Estimates, from a fitted model

# ML-estimated static dielectric constant ε(0); ML-estimated thermal conductivity κ [W/(m K)]; ML-estimated Debye temperature [K]
HgHBrO4 = 10.0 0.84 180
As0.6HgNaO4P0.4 = 9.8 1.72 284
Cu2P2H4O9 = 6.4 3.32 445
AlCaPO5 = 10.4 4.16 663
NbBr3O = 8.5 0.88 154
Sr2Mg0.92Zn0.08WO6 = 19.2 3.30 438
Ge3PtO8 = 12.7 15.0 593
Mg2Sc2O5 = 13.7 6.6 680
Ba3MgO4 = 20.8 1.43 312
MgNd2Sn3GeO9 = 16.9 1.42 324
Yb6Nb8O49 = 10.2 2.48 293
R-3m Ag0.98CuMn0.02O2 = 17.1 2.93 225
YAgMoWO8 = 13.5 1.75 308
GaH9N4 = 4.76 4.26 413
Nb2Pb3SO9 = 52 1.00 254
LaVN2O = 33.9 4.11 430
NaAlCr4O8 = 10.4 5.3 622
Cs0.5K0.5I = 5.6 1.06 113
IF3 = 5.3 1.14 174
ErTi2O5 = 17.3 2.23 514
Zn0.84Co0.16O = 8.9 10.7 412
PrTaO4 = 21.6 2.54 404
CaTi(VO4)2 = 15.6 2.95 470
SrCa3Ta2O9 = 21.3 2.20 446